Estimated by a model fitted to DFT

crystal  space group  system  method  remark  result
cubic Sc2O3  Ia-3  Zn on Sc's site next to interstitial vanadium (V, which isn't a vacancy)  estimated HSE06  shallow levels aren't counted  trap level Et − Ev (1+/2+) 2.79 eV
3C-SiC  F-43m  Al_C-Cl_i associate  estimated HSE06  -  pairing energy (energy cost of separating the pair) for (Al_C-Cl_i) (q = +1) from Al_C (q = 0) + Cl_i (q = +1) 1.11 eV
diamond cubic Si  Fd-3m  Cd on Si's site next to Ga on Si's site  ML-HSE06  shallow levels aren't counted  trap level Et − Ev (0/1+) 0.12 eV
alpha-Al2O3  -  C_O-O_i associate  estimated HSE06  -  pairing energy (energy cost of separating the pair) for neutral defects 3.3 eV
monoclinic Ga2O3  -  Mo_Ga-Cl_i associate  ML-HSE06  -  pairing energy (energy cost of separating the pair) for (Mo_Ga-Cl_i) (q = +3) from Mo_Ga (q = +2) + Cl_i (q = +1) -0.56 eV
monoclinic HfO2  -  Lu_Hf-Ni_i associate  estimated HSE06  shallow levels aren't counted  trap level Et − Ev (2−/1−) 5.51 eV
GaN  -  Ag_Ga-V_Ga associate  ML-predicted HSE06  shallow levels aren't counted  trap level Et − Ev (3−/2−) 2.46 eV
low quartz (SiO2)  -  As_Si-I_O associate  ML-HSE06  -  pairing energy (energy cost of separating the pair) for (As_Si-I_O) (q = -1) from As_Si (q = -1) + I_O (q = 0) 1.42 eV
SnO2  P42/mnm  Y migration by the interstitial mechanism, rutile, charge +3  ML-predicted r2SCAN  -  migration barrier 0.86 eV
InGaZnO4  P2/m  S on O's site next to Sn on Zn's site, an ordered alloy  surrogate HSE06  shallow levels aren't counted  trap depth Ec − Et (4+/6+) 2.93 eV
rutile GeO2  -  C hopping between interstitial positions, q=+2  ML-predicted r2SCAN  -  migration barrier 1.54 eV